Surrogate-model predictions

Within ML-estimated HSE06, O on N's site next to interstitial Cr in h-BN in P63/mmc (remark: shallow levels aren't counted) is found to have an acceptor ionization energy (0/-1) of 5.11 eV. Within ML-HSE06, a complex of Al-site Ta and the Na interstitial (Ta_Al–Naᵢ) in 2H-aluminium nitride (remark: shallow levels aren't counted) is found to have a (+1/0) level relative to the valence band maximum of 4.63 eV. A complex of N-site C and the vanadium interstitial in wurtzite gallium(III) nitride in P6₃mc, #186 was studied in ML-HSE06 (remark: shallow levels aren't counted), where its (+2/+1) level relative to the valence band maximum equals 1.97 eV. A complex of Zn-site Cd and Zn-site Re (Cd_Zn–Re_Zn) in cubic zinc telluride was studied in estimated HSE06 (remark: shallow levels aren't counted), where its acceptor ionization energy (0/-1) equals 1.81 eV. Within ML-predicted HSE06, a complex of Si-site Hf and O-site S (Hf_Si–S_O) in alpha-quartz silicon dioxide in P3₂21, #154 (remark: shallow levels aren't counted) is found to have a (+2/+1) level relative to the valence band maximum of 1.23 eV. A complex of Al-site Ta and the Cu interstitial (Ta_Al–Cuᵢ) in α-aluminium oxide was studied in ML-estimated HSE06 (remark: shallow levels aren't counted), where its (+4/+3) level relative to the valence band maximum equals 1.89 eV. Within ML-predicted HSE06, a complex of Ga-site B and Ga-site Ge (B_Ga–Ge_Ga) in beta-gallia (remark: shallow levels aren't counted) is found to have a (+2/+1) level relative to the valence band maximum of 0.29 eV. Within ML-HSE06, a complex of Si-site Bi and C-site Lu (Bi_Si–Lu_C) in 4H-carborundum (remark: shallow levels aren't counted) is found to have a (+2/+1) level relative to the valence band maximum of 1.16 eV.